At the ML-r2SCAN+rVV10 level, Sn4As3 in I-43d shows a formation energy of 0.00 eV per atom.